Estimates from a network trained on simulations for possibly hypothetical materials

compound & space group & method & remark & result \\
\hline
LiAg7Ga8O16 & C2/m & ML-r2SCAN and HSE06 & - & electronic dielectric constant 4.80 \\
1L-Sb2Te3/Hf (0001) interface & - & ML-r2SCAN+rVV10 with HSE06 band edges & this method failed a lab check & n-type Schottky barrier height -0.17 eV \\
AlN (0001)–VRh3 interface & - & ML-r²SCAN & - & specific interface energy γ_i 2.24 J/m^2 \\
Rh host with Cd solute at T = 500 K & - & ML-r²SCAN & - & GB segregation free energy -0.61 eV \\